Neural-network predictions for real and hypothetical materials

crystal	symmetry	method	remark	result
trigonal BeN₂Na₂O₉Ra₄W₂	P3m1, #156	ML-HSE06	-	estimated band gap 4.07 eV
rhombohedral strontium tungsten oxide (Sr₃W₂O₉)	R3̄c, #167	ML-HSE06	-	estimated band gap 4.99 eV
monolayer MoSSe (S side down) on ZrSiSe	-	ML-r2SCAN+rVV10 with HSE06 band edges	this method failed a lab check	electron barrier 0.64 eV
a-Zr₀.₆Fe₀.₄O₁.₈/1L WS₂ stack	-	ML-r2SCAN with hybrid band edges	a learned potential made the glass; this method failed a lab check	electron barrier 1.08 eV
1L GeS contacted by RuO₂(110)	-	ML-r2SCAN+rVV10	-	unrelaxed work of separation 2.06 J/m²
In0.0625Ga0.9375As0.625P0.375/GaAs0.6875P0.3125 on In0.125Al0.875As(001)	-	ML-HSE06+SOC	this method failed a lab check	hole barrier from the first layer into the second -0.04 eV
triclinic barium zirconium oxide (BaZr₆O₁₂)	P1̄, #2	ML-r2SCAN+U	-	hole mass 4.4 m_e
a-Ge₉Si₃₈Sb₄Te₄₉	-	ML-r2SCAN+rVV10	a learned potential made the glass	Young's modulus 27.4 GPa